Estimated by a model fitted to DFT

cubic AuZn (110) deposited on hexagonal TaS2 (0001) | surrogate r2SCAN+rVV10 | ideal work of separation (W_sep): 0.94 J/m2
R-3m Sb(0001) on Fm-3m CaF2(111) | surrogate r2SCAN+rVV10 (remark: this method failed a lab check: work of separation) | ideal work of separation (W_sep): 0.23 J/m2